Calculated results with some random noise added

ZnO [P63mc], Au migration by the interstitial mechanism, wurtzite, charge +1 / approximate r²SCAN / barrier to long-range migration in three dimensions 0.9 eV
wurtzite AlN, V_Al–V_N pair / approximate HSE (remark: v_Al can rearrange into a lower defect) / complex binding energy for V_Al[+] + V_N[+] -> (V_Al-V_N)[2+] (positive = bound) 2.65 eV
monoclinic HfO2 [P21/c], Lu on Hf's site next to Sc on Hf's site / approximate HSE / complex binding energy for Lu_Hf[−] + Sc_Hf[−] -> (Lu_Hf-Sc_Hf)[2−] (positive = bound) 0.09 eV
zincblende ZnS, Ca_i migration, doubly positive / approximate HSE / barrier to long-range migration in three dimensions 1.43 eV
zinc-blende InP [F-43m], S on P's site next to a vacancy of In / approximate HSE (remark: S_P–v_In can rearrange into a lower defect) / ε(0/−) − E_v 0.44 eV
rutile SnO2, vacancy-mediated gallium diffusion on the tin sublattice, net charge -5 / approximate HSE (remark: r2SCAN's barrier changed by -0.32 eV from the smaller supercell to the larger, so it may not be converged in the cell's size; The guest and the vacancy have formal charges of one sign, so they may repel, and be kept together only by the definition) / migration barrier along [0 0 1] 2.09 eV
h-BN, O_N–O_N pair / approximate HSE / ε(2+/+) − E_v 3.52 eV
α-Al2O3 [R-3c], C on O's site next to Zn on Al's site / approximate HSE (remark: C_O–Zn_Al(-3) has rearranged away from the named sites) / complex binding energy for C_O[2−] + Zn_Al[−] -> (C_O-Zn_Al)[3−] (positive = bound) -0.92 eV
HfSiO4 [I41/amd], B on Si's site next to N on O's site / approximate HSE / complex binding energy for B_Si[−] + N_O[0] -> (B_Si-N_O)[−] (positive = bound) 0.37 eV
3C-SiC [F-43m], N on C's site next to a vacancy of C / approximate HSE / complex binding energy for N_C[+] + V_C[0] + 2 e⁻ -> (N_C-V_C)[−] (positive = bound) 0.37 eV
MgO [Fm-3m], Sc on Mg's site next to interstitial H / approximate HSE / complex binding energy for Sc_Mg[+] + H_i[−] -> (Sc_Mg-H_i)[0] (positive = bound) 1.6 eV
c-Si, Ge_Si–Si_i pair / approximate HSE / ε(2+/0) − E_v 0.47 eV
zinc-blende SiGe [F-43m], P on Si's site next to Sb on Si's site, an ordered alloy / approximate HSE (remark: at or just beyond a band edge in HSE06) / ε(+/0) − E_v 1.4 eV
ordered ferroelectric Hf0.5Zr0.5O2, S_i migration, doubly positive / approximate r²SCAN / migration barrier along [1 0 0] 1.15 eV
monoclinic ZrO2 [P21/c, No. 14], Si_Zr–Y_Zr pair / approximate HSE (remark: some electrons of Si_Zr–Y_Zr(-3) may be the host's own; some electrons of Si_Zr(-2) may be the host's own) / complex binding energy for Si_Zr[2−] + Y_Zr[−] -> (Si_Zr-Y_Zr)[3−] (positive = bound) -0.51 eV
bixbyite Y2O3, Ni_i migration, net charge 0 / approximate r²SCAN / barrier to long-range migration in three dimensions 1.36 eV